1. SnBiTe<sub>4</sub> in P1: ML-DFT-r2SCAN free-carrier plasma frequency 2.07 eV
2. Hf2RuSi2 in C2/m: ML-DFT-r2SCAN free-carrier plasma frequency 2.68 eV
3. Y<sub>4</sub>MgTiGaRh in I4mm: ML-DFT-r2SCAN free-carrier plasma frequency 2.06 eV
4. SiInBi3 in P21/m: ML-r²SCAN+rVV10 free-carrier plasma frequency 3.79 eV
5. MgNbIr<sub>2</sub> in I4/mmm: ML-DFT-r2SCAN free-carrier plasma frequency 5.10 eV
6. Mg6Zn5Sn in Immm: ML-DFT-r2SCAN free-carrier plasma frequency 7.95 eV
7. Ti<sub>2</sub>MoGe<sub>6</sub> in C222: ML-DFT-r2SCAN free-carrier plasma frequency 3.54 eV
8. molybdenum diphosphide in C2/m: ML-DFT-r2SCAN free-carrier plasma frequency 2.71 eV
9. V<sub>4</sub>Fe<sub>3</sub>Ru<sub>2</sub> in P-3m1: ML-DFT-r2SCAN free-carrier plasma frequency 3.26 eV
10. LaRhNiGe<sub>2</sub> in P4/nmm: ML-DFT-r2SCAN free-carrier plasma frequency 3.76 eV
11. Ti3Ta2Al in P4/mmm: ML-DFT-r2SCAN free-carrier plasma frequency 3.48 eV
12. Nd<sub>6</sub>Sb<sub>5</sub>As in C2/m: ML-r²SCAN+rVV10 free-carrier plasma frequency 1.75 eV
13. Ca<sub>3</sub>Hf<sub>2</sub>Zn<sub>3</sub>Cd<sub>10</sub>Ni<sub>2</sub> in P-3c1: ML-DFT-r2SCAN free-carrier plasma frequency 3.32 eV
14. SrZn<sub>3</sub>Ni<sub>4</sub>HPd<sub>3</sub> in I-4: ML-DFT-r2SCAN free-carrier plasma frequency 3.02 eV
15. MgHfMn2 in I4/mmm: ML-DFT-r2SCAN free-carrier plasma frequency 2.89 eV
16. Ti<sub>2</sub>NbRu<sub>3</sub> in Pmm2: ML-DFT-r2SCAN free-carrier plasma frequency 4.22 eV
17. YFeGa<sub>2</sub> in Pnma: ML-DFT-r2SCAN free-carrier plasma frequency 1.71 eV
18. Ti<sub>4</sub>NbCdC<sub>2</sub> in Ibam: ML-DFT-r2SCAN free-carrier plasma frequency 2.69 eV
19. Mg<sub>3</sub>Pt<sub>4</sub>Si<sub>4</sub> in R3: ML-DFT-r2SCAN free-carrier plasma frequency 2.52 eV
20. NbV<sub>3</sub>Ru<sub>2</sub> in Pmmm: ML-DFT-r2SCAN free-carrier plasma frequency 4.41 eV
21. Fe<sub>5</sub>RhIr<sub>6</sub> in Immm: ML-DFT-r2SCAN free-carrier plasma frequency 3.15 eV
22. MoAu<sub>5</sub> in P-62m: ML-DFT-r2SCAN free-carrier plasma frequency 4.53 eV
23. ZnGa5Al6 in C2/m: ML-DFT-r2SCAN free-carrier plasma frequency 9.91 eV
24. YRhIrGe<sub>2</sub> in I-4m2: ML-DFT-r2SCAN free-carrier plasma frequency 4.31 eV